Estimated by a model fitted to DFT

When the tantalum diarsenide (20-1) (C2/m)/Mo3Al2C(100) (P4132) interface is calculated with ML-r2SCAN+rVV10, the W_sep is 2.87 J/m^2. When the nickel(001)–TaN-ended tungsten carbide-structured tantalum nitride (10−11) interface is calculated with ML-r2SCAN+rVV10 (remark: this method has passed no lab check, and failed one on pairs that react), the W_sep is 4.07 J/m^2. We ran ML-r2SCAN+rVV10 on the LuPd(100) (Pm-3m)/titanium(0001) (P63/mmc) interface and found that its W_sep is 3.66 J/m^2. We ran ML-r2SCAN+rVV10 on the manganese arsenide (10-10) (P63/mmc)/trititanium aluminide (10-10) (P63/mmc) interface and found that its W_sep is 3.04 J/m^2. We ran ML-r2SCAN+rVV10 on P63/mmc Mg(0001) on Pnma YScO3(110) (remark: this method failed a lab check: work of separation) and found that its W_sep is 0.99 J/m^2. When the barium zirconate (100) (Pm-3m)/barium titanate (100) (Amm2) interface is calculated with ML-r2SCAN+rVV10, the W_sep is 2.9 J/m^2. We ran ML-r2SCAN+rVV10 on Fm-3m Co(100) on Pm-3m KHgF3(110) (remark: this method failed a lab check: work of separation) and found that its W_sep is 1.77 J/m^2. When the aluminum(110) (Fm-3m)/lanthanum oxyselenide (0001) (P-3m1) interface is calculated with ML-r2SCAN+rVV10 (remark: this method failed a lab check: work of separation), the W_sep is 1.04 J/m^2.